According to ML-r2SCAN meta-GGA, GeSeO4·H2O in C2/c, monoclinic (at T = 300 K) has a κL (isotopically pure) of 3.0 W/m·K.
At the ML-r2SCAN meta-GGA level, Be3Si2B6O16 in P-1 (at 300 K) shows a κL (isotopically pure) of 48 W/m·K.
According to ML-r2SCAN+rVV10, Cu3NbSe4 in P-43m, cubic has an isotopically pure average lattice thermal conductivity at 300 K (r2SCAN, BTE) of 6 W/m·K.
According to ML-r2SCAN meta-GGA, Cd3O7Si2 in R32, rhombohedral (temperature: 300) has an isotopically pure average lattice thermal conductivity at 300 K (r2SCAN, BTE) of 2.0 W/m·K.